Estimates for ideal, clean interfaces

{"compound": "B2 SmRh(111) on trigonal Li₂CeP₂(0001)", "method": "ML-estimated r²SCAN+rVV10", "remark": "this method failed a lab check: work of separation", "separation work [J/m2]": 1.77}
{"compound": "cubic GaAs(110) on cubic KZnF₃(100)", "method": "ML-estimated r²SCAN+rVV10", "separation work [J/m2]": 0.59}
{"compound": "Pm-3m Ti3AlN(110) on Cmmm Ta5B6(010)", "method": "ML-estimated r²SCAN+rVV10", "separation work [J/m2]": 5.22}
{"compound": "Ir(001) on NiGe(210)", "method": "ML-estimated r²SCAN+rVV10", "remark": "this method has passed no lab check, and failed one on pairs that react", "ideal work of separation (W_sep) [J/m2]": 3.97}
{"compound": "hexagonal Hf₅Ge₃(0001) on cubic Yb(111)", "method": "ML-estimated r²SCAN+rVV10", "separation work [J/m2]": 2.19}
{"compound": "Pnnm RuSb2(010) on I4/mmm Bi2O2Te(101)", "method": "ML-estimated r²SCAN+rVV10", "separation work [J/m2]": 0.55}
{"compound": "Ir(001) on BeAl₂O₄(101)", "method": "ML-estimated r²SCAN+rVV10", "remark": "this method failed a lab check: a work of adhesion's change between two substrates", "ideal work of separation (W_sep) [J/m2]": 1.59}
{"compound": "cubic Si(100) on trigonal BaMg₂P₂(0001)", "method": "ML-estimated r²SCAN+rVV10", "separation work [J/m2]": 1.33}
{"compound": "hexagonal NbB₂(0001) on B2 TmTl(111)", "method": "ML-estimated r²SCAN+rVV10", "separation work [J/m2]": 3.26}
{"compound": "hexagonal Sr₃GaN₃(0001) on cubic ZnS(111)B", "method": "ML-estimated r²SCAN+rVV10", "separation work [J/m2]": 1.39}
{"compound": "bcc Cs(100) on tetragonal WB(001)", "method": "ML-estimated r²SCAN+rVV10", "separation work [J/m2]": 0.89}
{"compound": "cubic ScPtSb(110) on cubic ZrOS(110)", "method": "ML-estimated r²SCAN+rVV10", "separation work [J/m2]": 1.21}